Crystal	Symmetry	Case	Functional	Migration energy ΔEm [eV]
LaCuGe	P6_3/mmc, No. 194	copper diffusing interstitially, path: the easiest	ML-r²SCAN on a learned potential's paths	0.43